Surrogate-model predictions

ML-predicted r²SCAN+rVV10 run on AgMg(110) on Si-ended RuSi(111) (caesium chloride structure) (remark: this method has passed no lab check, and failed one on pairs that react) finished: ideal work of separation = 2.2 J/m^2